Approximate values from a learned model for materials that may not exist (not calculations).

formula	symmetry	system	theory	result
tetragonal Mg-Ag-Au compound Mg$_3$Ag$_2$Au$_4$(110) surface	I$\bar{4}$2m	-	an ML model of the study of adsorption in HSE06 (starting from r2SCAN's structures)	DFT-HSE06 adsorption energy of atomic nitrogen 1.7 eV
orthorhombic Zr$_3$PO(010) surface	Cmcm	-	ML-RPBE	carbon adsorption energy calculated with the RPBE functional 1.1 eV
tetragonal gold lead silicide Au$_5$PbSi(110) surface	P4/mmm	-	ML-RPBE	oxygen adsorption energy calculated with the RPBE functional 0.6 eV
trigonal strontium silver bismuth phosphide SrAgBiP$_2$(11$\bar{2}$0) surface	P3m1	-	an ML model of the study of adsorption in HSE06+D4 (starting from r2SCAN's structures)	O* adsorption energy ΔE$_{ads}$ (hybrid DFT, HSE06+D4) 0.2 eV
monoclinic Pd-Bi compound Pd$_3$Bi$_4$(112) surface	C2/m	-	ML-DFT (r2SCAN)	r²SCAN ΔE$_{ads}$(H) 0.2 eV
Mg3Au5	Cmmm	(100) surface	an ML model of the study of adsorption in HSE06 (starting from r2SCAN+rVV10's structures)	DFT-HSE06 adsorption energy of atomic sulfur -0.9 eV
triclinic zirconium niobium silver carbide ZrNb$_3$Ag$_2$C$_2$($\bar{1}$21) surface	P$\bar{1}$	-	ML-DFT (r2SCAN)	r²SCAN ΔE$_{ads}$(O) -2.7 eV
trigonal strontium tin bismuth antimonide Sr$_{11}$Sn$_5$Bi$_2$Sb$_6$(01$\bar{1}$4) surface	P$\bar{3}$m1	-	an ML model of the study of adsorption in HSE06+D4 (starting from r2SCAN+rVV10's structures)	ΔE$_{ads}$(CO) at the HSE06-D4 level -0.6 eV